Estimates for ideal, clean interfaces

Formula  Theory  Remark  Work of separation [J/m²]
TiSi₂(010) [Fddd] deposited on trigonal BaSb₂O₆(11-20)  ML-r2SCAN+rVV10  this method failed a lab check: work of separation  2.82
trigonal CaMg₂Bi₂(0001) deposited on rhombohedral UO₂F₂(0001)  ML-r2SCAN+rVV10  -  0.78
Ce(001)/NbSi₂(0001) stack  ML-r2SCAN+rVV10  this method has passed no lab check, and failed one on pairs that react  2.96
P4/mmm Ba2Nb5O9(001) on I4/mcm V5Si3(100)  ML-r2SCAN+rVV10  -  2.48
cubic K(110) deposited on orthorhombic Gd₃NbO₇(100)  ML-r2SCAN+rVV10  this method failed a lab check: work of separation  1.47
CuPd(110) on MgB-ended MgB2(10−14) (aluminium diboride structure)  ML-r2SCAN+rVV10  this method has passed no lab check, and failed one on pairs that react  3.18
tetragonal Bi₂MgO₆(110) deposited on cubic K₂SnCl₆(110)  ML-r2SCAN+rVV10  -  0.39
tetragonal Ba₂ZrO₄(001) deposited on hexagonal CuAlO₂(10-10)  ML-r2SCAN+rVV10  -  0.55
rhombohedral KDyS₂(10-14) deposited on orthorhombic Si₂N₂O(100)  ML-r2SCAN+rVV10  -  1.43
orthorhombic Cu₂GeTe₃(010) deposited on cubic ScAl₃(100)  ML-r2SCAN+rVV10  -  1.27
hexagonal BaAg₅(0001) deposited on TaN(11-20) [P-6m2]  ML-r2SCAN+rVV10  -  2.65
Pm-3m MgAu(110) on Pnma LaLuO3(100)  ML-r2SCAN+rVV10  this method failed a lab check: work of separation  1.4
Fm-3m ZrN(100) on Pnma PtSi(101)  ML-r2SCAN+rVV10  -  2.42
Be(0001)/TiC(110) stack  ML-r2SCAN+rVV10  this method has passed no lab check, and failed one on pairs that react  4.54
orthorhombic GdAlO₃(001) deposited on cubic Na₃OCl(110)  ML-r2SCAN+rVV10  -  1.1
cubic Mo₃Ge(111) deposited on monoclinic Nb₂Se(100)  ML-r2SCAN+rVV10  -  2.84